Estimates for ideal, clean interfaces

Crystal, Theory, Remark, Work of separation (WoS) [J/m²]
P6422 TaSi2(0001) on P-31m PbSb2O6(11-20), ML-predicted r²SCAN+rVV10, this method failed a lab check: work of separation, 2.72
I41/amd LuPO4(110) on P63/mmc AgCoO2(0001), ML-predicted r²SCAN+rVV10, -, 0.67
CoB(210) [Pnma] on a BaTiO₃(010) [Amm2] substrate, ML-predicted r²SCAN+rVV10, this method failed a lab check: work of separation, 1.1
Cmmm Ta5B6(010) on P6/mmm HfB2(0001), ML-predicted r²SCAN+rVV10, -, 6.29
Pm-3m ThRh3(100) on Fm-3m Rb2Te(110), ML-predicted r²SCAN+rVV10, this method failed a lab check: work of separation, 1.16
R-3m Sb(0001) on I4/mcm BaTe2(100), ML-predicted r²SCAN+rVV10, this method failed a lab check: work of separation, 0.42
TiRu(100) [Pm3̄m] on a TiB(001) [Pnma] substrate, ML-predicted r²SCAN+rVV10, -, 6.25
Nb₅Si₃(101) [I4/mcm] on a GeO₂(101̄0) [P3₁21] substrate, ML-predicted r²SCAN+rVV10, this method failed a lab check: work of separation, 3.32
Ta₅Si₃(110) [I4/mcm] on a NbRh₃(100) [Pm3̄m] substrate, ML-predicted r²SCAN+rVV10, -, 5.2
Cu₂SnTe₃(101) [Imm2] on a BaO₂(001) [I4/mmm] substrate, ML-predicted r²SCAN+rVV10, this method failed a lab check: work of separation, 0.63
Ir(110) [Fm3̄m] on a PbTe(110) [Fm3̄m] substrate, ML-predicted r²SCAN+rVV10, this method failed a lab check: work of separation, 2.27
Rh(110) [Fm3̄m] on a ZrRh₃(110) [Pm3̄m] substrate, ML-predicted r²SCAN+rVV10, -, 5.76
NbAs(103) [I4₁md] on a Ti₅Si₃(101̄0) [P6₃/mcm] substrate, ML-predicted r²SCAN+rVV10, -, 3.41
Pr₂O₂S(0001) [P3̄m1] on a BaSnF₆(112̄0) [R3̄] substrate, ML-predicted r²SCAN+rVV10, -, 0.77
CaMg₂Bi₂(0001) [P3̄m1] on a WS₂(0001) [P6₃/mmc] substrate, ML-predicted r²SCAN+rVV10, -, 0.44
NaBr(100) [Fm3̄m] on a Rb₂CaH₄(001) [I4/mmm] substrate, ML-predicted r²SCAN+rVV10, -, 0.19
WC(101̄1) [P6̄m2] on a Cu₃Al(021) [Pmmn] substrate, ML-predicted r²SCAN+rVV10, -, 3.75
Li₃Sb(100) [Fm3̄m] on a PbO(100) [Pbcm] substrate, ML-predicted r²SCAN+rVV10, -, 0.47
RbIO₃(112̄0) [R3m] on a MgAl₂O₄(110) [Fd3̄m] substrate, ML-predicted r²SCAN+rVV10, -, 1.02
DyH₂(111) [Fm3̄m] on a HoMg(100) [Pm3̄m] substrate, ML-predicted r²SCAN+rVV10, -, 1.51
MnAl(001) [P4/mmm] on a Si₂CN₄(100) [Aea2] substrate, ML-predicted r²SCAN+rVV10, this method failed a lab check: work of separation, 1.93
SrSn(111) [Cmcm] on a ZnSiAs₂(110) [I4̄2d] substrate, ML-predicted r²SCAN+rVV10, this method failed a lab check: work of separation, 1.23
KBr(100) [Fm3̄m] on a MoTe₂(0001) [P6₃/mmc] substrate, ML-predicted r²SCAN+rVV10, -, 0.23
Fm-3m Co2FeAl(110) on Fm-3m LaBi(100), ML-predicted r²SCAN+rVV10, -, 1.85